Estimated by a model fitted to DFT

{"formula": "HZO (HfZrO4)", "sg": "No. 7", "case": "H(i)–Cd(Hf) complex, an ordered alloy", "xc": "estimated HSE06", "binding energy for (Cd(Hf)-H(i))^{+2} formed from Cd(Hf)^{+1} + H(i)^{+1} (> 0 is attractive) [eV]": 0.31}
{"formula": "tin dioxide (SnO2)", "sg": "No. 136", "case": "Co hopping between interstitial positions, rutile, neutral charge state", "xc": "ML-r2SCAN", "migration barrier [eV]": 0.2}
{"formula": "cubic calcium fluoride", "case": "Va(F)–Br(F) complex", "xc": "ML-estimated HSE06", "binding energy for (Br(F)-Va(F))^{0} formed from Br(F)^{0} + Va(F)^{0} (> 0 is attractive) [eV]": 0.81}
{"formula": "silicon carbide (SiC)", "sg": "No. 216", "case": "Sn–vacancy pair moving on the Si sublattice, 3C, neutral charge state", "xc": "estimated r2SCAN", "migration barrier [eV]": 5.66}